ML-r²SCAN predicts that orthorhombic CrW2N3 (#63) has a predicted E_gap of 0.00 eV.
ML-r²SCAN predicts that Sc2In4Ni6O15 (P-43m) has a predicted E_gap of 1.26 eV.
ML-GGA-PBEsol gives hexagonal Sc2Mn3Cu (#194) a predicted E_gap of 0.00 eV.
ML-r²SCAN predicts that trigonal Ni3Zn2Ge (#164) has a predicted E_gap of 0.00 eV.